According to ML-r²SCAN+rVV10 with HSE06 band edges, the NaYS<sub>2</sub>(10-14)/SrMg<sub>2</sub>As<sub>2</sub>(10-11) heterointerface has a barrier height for holes going from NaYS<sub>2</sub> to SrMg<sub>2</sub>As<sub>2</sub> of -1.75 eV.
According to ML-r²SCAN+rVV10 with HSE06 band edges, the ZnGeN<sub>2</sub>(010)/GdInO<sub>3</sub>(10-10) heterointerface (remark: 4f levels left out) has a barrier height for holes going from ZnGeN<sub>2</sub> to GdInO<sub>3</sub> of 1.10 eV.
According to ML-r²SCAN+rVV10 with HSE06 band edges, the cubic LaAlO<sub>3</sub>(110)/Ba<sub>3</sub>SiO<sub>5</sub>(001) heterointerface has a barrier height for holes going from LaAlO<sub>3</sub> to Ba<sub>3</sub>SiO<sub>5</sub> of -1.60 eV.
At the ML-r²SCAN+rVV10 with HSE06 band edges level, Fm-3m CdF2(110) on F-43m SiC(100) shows a barrier height for holes going from CdF<sub>2</sub> to SiC of -4.06 eV.
At the ML-r²SCAN+rVV10 with HSE06 band edges level, the ThCl<sub>4</sub>(101)/K<sub>2</sub>Pt(110) heterointerface shows a barrier height for holes going from ThCl<sub>4</sub> to K<sub>2</sub>Pt of -3.40 eV.
At the ML-r²SCAN+rVV10 with HSE06 band edges level, the Rb<sub>2</sub>S(111)/InVO<sub>4</sub>(010) heterointerface shows a barrier height for holes going from Rb<sub>2</sub>S to InVO<sub>4</sub> of 3.57 eV.
According to ML-r²SCAN+rVV10 with HSE06 band edges, the BaMg<sub>2</sub>Bi<sub>2</sub>(0001)/CaSnF<sub>6</sub>(11-20) heterointerface, coincidence cell 2 has a barrier height for holes going from BaMg<sub>2</sub>Bi<sub>2</sub> to CaSnF<sub>6</sub> of 7.04 eV.
At the ML-r²SCAN+rVV10 with HSE06 band edges level, the InGaN<sub>2</sub>(110) [wurtzite (10-10)]/NaRhO<sub>2</sub>(0001) heterointerface shows a barrier height for holes going from InGaN<sub>2</sub> to NaRhO<sub>2</sub> of -0.38 eV.
At the ML-r²SCAN+rVV10 with HSE06 band edges level, Fm-3m PbSe(100) on R-3m KLaO2(10-14), fit 2 shows a barrier height for holes going from PbSe to KLaO<sub>2</sub> of 1.74 eV.
At the ML-r²SCAN+rVV10 with HSE06 band edges level, the Li<sub>3</sub>NbO<sub>4</sub>(110)/RbDyO<sub>2</sub>(0001) heterointerface (remark: 4f levels left out) shows a barrier height for holes going from Li<sub>3</sub>NbO<sub>4</sub> to RbDyO<sub>2</sub> of -4.25 eV.
According to ML-r²SCAN+rVV10 with HSE06 band edges, the Cu<sub>2</sub>CdGeTe<sub>4</sub>(110)/CaP(10-10) heterointerface has a barrier height for holes going from Cu<sub>2</sub>CdGeTe<sub>4</sub> to CaP of -0.19 eV.
At the ML-r²SCAN+rVV10 with HSE06 band edges level, R-3m ScAlCO(01-12) on R3c ZnSnO3(11-20) shows a barrier height for holes going from ScAlCO to ZnSnO<sub>3</sub> of 3.34 eV.
At the ML-r²SCAN+rVV10 with HSE06 band edges level, the Ag<sub>2</sub>SiS<sub>3</sub>(10-1)/MoSe<sub>2</sub>(0001) heterointerface, coincidence cell 2 shows a barrier height for holes going from Ag<sub>2</sub>SiS<sub>3</sub> to MoSe<sub>2</sub> of -0.75 eV.
According to ML-r²SCAN+rVV10 with HSE06 band edges, the CsH(100)/CdCl<sub>2</sub>(0001) heterointerface has a barrier height for holes going from CsH to CdCl<sub>2</sub> of 4.51 eV.
According to ML-r²SCAN+rVV10 with HSE06 band edges, P63mc CdSe(0001)A on Cmce BaSiN2(010) has a barrier height for holes going from CdSe to BaSiN<sub>2</sub> of -0.86 eV.
At the ML-r²SCAN+rVV10 with HSE06 band edges level, the ZnF<sub>2</sub>(101)/MgB<sub>4</sub>(001) heterointerface, coincidence cell 3 shows a barrier height for holes going from ZnF<sub>2</sub> to MgB<sub>4</sub> of -4.93 eV.
At the ML-r²SCAN+rVV10 with HSE06 band edges level, I4/mmm Nd2O2Te(103) on C2/c Nb2O5(100) (remark: 4f levels left out) shows a barrier height for holes going from Nd<sub>2</sub>O<sub>2</sub>Te to Nb<sub>2</sub>O<sub>5</sub> of 3.28 eV.
According to ML-r²SCAN+rVV10 with HSE06 band edges, the BaZrO<sub>3</sub>(110)/MgTi<sub>2</sub>O<sub>5</sub>(001) heterointerface has a barrier height for holes going from BaZrO<sub>3</sub> to MgTi<sub>2</sub>O<sub>5</sub> of 0.35 eV.
At the ML-r²SCAN+rVV10 with HSE06 band edges level, the NdOCl(001)/hexagonal MoS<sub>2</sub>(0001) heterointerface (remark: 4f levels left out) shows a barrier height for holes going from NdOCl to MoS<sub>2</sub> of -2.33 eV.
According to ML-r²SCAN+rVV10 with HSE06 band edges, P-3m1 La2O3(0001) on P3121 BaZnO2(01-12) has a barrier height for holes going from La<sub>2</sub>O<sub>3</sub> to BaZnO<sub>2</sub> of -0.32 eV.
At the ML-r²SCAN+rVV10 with HSE06 band edges level, the Pr<sub>2</sub>O<sub>2</sub>S(01-11)/Pb<sub>2</sub>O<sub>3</sub>(100) heterointerface (remark: 4f levels left out) shows a barrier height for holes going from Pr<sub>2</sub>O<sub>2</sub>S to Pb<sub>2</sub>O<sub>3</sub> of 0.28 eV.
According to ML-r²SCAN+rVV10 with HSE06 band edges, the CaCd<sub>2</sub>As<sub>2</sub>(10-11)/Cs<sub>2</sub>O(10-14) heterointerface has a barrier height for holes going from CaCd<sub>2</sub>As<sub>2</sub> to Cs<sub>2</sub>O of 1.24 eV.
According to ML-r²SCAN+rVV10 with HSE06 band edges, the SnO(001)/RbLaO<sub>2</sub>(0001) heterointerface, coincidence cell 3 has a barrier height for holes going from SnO to RbLaO<sub>2</sub> of 0.14 eV.
According to ML-r²SCAN+rVV10 with HSE06 band edges, the ZnGa<sub>2</sub>O<sub>4</sub>(110)/MoSe<sub>2</sub>(0001) heterointerface has a barrier height for holes going from ZnGa<sub>2</sub>O<sub>4</sub> to MoSe<sub>2</sub> of -2.85 eV.